Estimated by a model fitted to DFT

At the estimated HSE06 level, the nearest-neighbour pair of substitutional Al on the In site and one B atom in place of a host In atom in c-In2O3 (remark: shallow levels aren't counted) shows a +1/0 level, VBM-referenced of 0.91 eV.

According to ML-HSE06, the Li interstitial next to Nb substituting for Si in alpha-quartz SiO2 in P3221 (remark: shallow levels aren't counted) has a transition level above valence band (-1/-2) of 7.54 eV.

At the estimated HSE06 level, Li on Hf's site next to Mg on Hf's site in HfZrO4 in Pc (an ordered alloy) (remark: shallow levels aren't counted) shows a depth of the -3/-5 level below the CBM of 3.39 eV.

At the ML-predicted HSE06 level, the Be_i-Co_i pair in rutile SnO2 (remark: shallow levels aren't counted) shows a transition level above valence band (+5/+4) of 0.19 eV.

According to surrogate HSE06, a nearest-neighbor pair of Ti in place of one Ga atom and substitutional Cd on the Ga sublattice in wurtzite GaN in P63mc (remark: shallow levels aren't counted) has a transition level for +1/0 relative to the VBM of 0.06 eV.

According to ML-estimated HSE06, Au(i) in charge state +3 in Al2O3 in R-3c (corundum) has a migration barrier of 2.83 eV.

At the ML-estimated HSE06 level, Ga on Si's site next to Ta on C's site in 4H-SiC (remark: shallow levels aren't counted) shows a E_C − ε(+1/0) of 2.14 eV.

At the ML-HSE06 level, lanthanum replacing a strontium atom paired with interstitial iron in tetragonal SrTiO3 in I4/mcm (remark: shallow levels aren't counted) shows a +2/+1 level below the conduction band minimum of 0.17 eV.

According to estimated DFT-HSE06, vanadium at an interstitial site neighboring Sn substituting for Al in 2H-aluminum nitride (remark: shallow levels aren't counted) has a (+3/+2) CTL above the VBM of 1.95 eV.

At the ML-predicted HSE06 hybrid DFT level, substitutional sulfur next to substitutional vanadium in cubic diamond (carbon) shows an E_bind ((S_C–vanadium_C)⁺¹ from S_C⁺¹ + vanadium_C⁰, energy released on pairing) of 2.38 eV.

At the estimated HSE06 level, Ge occupying one Be site paired with an interstitial Li atom at nearest-neighbour distance in wurtzite BeO in P63mc shows a neutral-state association energy of 1.8 eV.

At the surrogate HSE06 level, a single Al atom replacing Y directly beside the Co interstitial in cubic Y2O3 shows a binding energy (positive if they attract) (Al_Y(+1) + Co_i(+2) → Al_Y–Co_i(+3)) of 0.92 eV.

According to ML-HSE06, one P atom in place of a host O atom with one Sc atom in place of a host Hf atom as its nearest neighbour in ferroelectric orthorhombic HfO2 (remark: shallow levels aren't counted) has a position of the 0/-2 level above the VBM of 2.92 eV.

At the estimated HSE06 level, the Co_i-Na_i complex in silicon shows a binding energy with the Fermi level at the valence band's top of -0.28 eV.

According to ML-predicted HSE06, the first-neighbour pair formed by one Sn atom in place of a host Sc atom and Sn on the Sc sublattice in bixbyite Sc2O3 has a pair binding energy at total charge +2 of -0.23 eV.

According to ML-predicted HSE06, Ge on the B sublattice with an interstitial Cr atom as its nearest neighbour in cubic BN (remark: shallow levels aren't counted) has a transition level above valence band (+2/+1) of 3.03 eV.